Learned estimates of DFT results for possibly hypothetical materials:

ML-r²SCAN+U shifted to the HSE06 gap run on monoclinic Ni2WO6 [P2/c] finished: direct absorption at 589 nm = 20.4 per μm
ML-r²SCAN+rVV10 shifted to the HSE06 gap run on triclinic Na2GaAlTe4 [P-1] finished: direct absorption at 589 nm = 0.0 per μm
ML-r²SCAN+U shifted to the HSE06 gap run on NiMnF4 [P3m1] finished: direct absorption at 589 nm = 0.0 per μm
ML-r²SCAN+rVV10 shifted to the HSE06 gap run on C9H18ClB [P21] finished: direct absorption at 589 nm = 0.0 per μm